Learned estimates of DFT results (not calculations):

| Compound | Symmetry | Functional | Estimated energy band gap [eV] |
|---|---|---|---|
| Mo2SiSe5 | I41/amd | ML-HSE | 0.90 |